Compound, Space group, Method, Conduction-band spin-splitting coefficient α [eV Å]
C19K17O3S, P-1, ML-r2SCAN with spin–orbit coupling, 0.0000
Li20H20C31N2O2, P1, ML-r2SCAN with spin–orbit coupling, 0.0112
I2Se2Ta, C2/m, ML-r2SCAN with spin–orbit coupling, 0.0000
BrClI4TcTl2, Pm, ML-r2SCAN with spin–orbit coupling, 0.1428
C5H11Ga3S, P21/c, ML-r2SCAN with spin–orbit coupling, 0.0000
CsNa2O6Rb2Re, C2/m, ML-r2SCAN with spin–orbit coupling, 0.0000
As2Mg2S6, C2/m, ML-r2SCAN with spin–orbit coupling, 0.0000
GaNaO8S2, C2/m, ML-r2SCAN with spin–orbit coupling, 0.0000
scandium oxysulphide, P63/mmc, ML-r2SCAN with spin–orbit coupling, 0.0000
AlBIn4Sc2Se12, C2/c, ML-r2SCAN with spin–orbit coupling, 0.0000
K2O3Rb2Te3Ti2, I4/mmm, ML-r2SCAN with spin–orbit coupling, 0.0000
NaO3RbTe, P-3m1, ML-r2SCAN with spin–orbit coupling, 0.0000
ZnGa2Se4, I-42m, ML-r2SCAN with spin–orbit coupling, 0.0913
Ba9Hg2Te9, C2/m, ML-r2SCAN with spin–orbit coupling, 0.0000
AgF6MgRh, P-31c, ML-r2SCAN with spin–orbit coupling, 0.0000
C11H14BrLaO2, P-1, ML-r2SCAN with spin–orbit coupling, 0.0000
bismuth orthophosphate, P21/c, ML-r2SCAN with spin–orbit coupling, 0.0000
Lu2O5Sr2, P2/c, ML-r2SCAN with spin–orbit coupling, 0.0000
Br2Fe2S, Cmc21, ML-r2SCAN with spin–orbit coupling, 0.1009
Ca4N4Zr, P-1, ML-r2SCAN with spin–orbit coupling, 0.0000
Cl8Rb6Sr, R-3, ML-r2SCAN with spin–orbit coupling, 0.0000
Ca3In2O9W, Immm, ML-r2SCAN with spin–orbit coupling, 0.0000
CO2Tl2, P-1, ML-r2SCAN with spin–orbit coupling, 0.0000
F24Li2N8Se2, P-1, ML-r2SCAN with spin–orbit coupling, 0.0000
P3RbTh2, P-3m1, ML-r2SCAN with spin–orbit coupling, 0.0000
C2F6NiO6S2, P1, ML-r2SCAN with spin–orbit coupling, 0.0382
CdNb2O6, C2/m, ML-r2SCAN with spin–orbit coupling, 0.0000
AgBiZnBr6, P-31c, ML-r2SCAN with spin–orbit coupling, 0.0000
K3SiSe3, C2/m, ML-r2SCAN with spin–orbit coupling, 0.0000
mercurous sulphate, P2/c, ML-r2SCAN with spin–orbit coupling, 0.0000
Sr3NF3, P21/m, ML-r2SCAN with spin–orbit coupling, 0.0000
Gd4Al4O11, Pm, ML-r2SCAN with spin–orbit coupling, 0.1515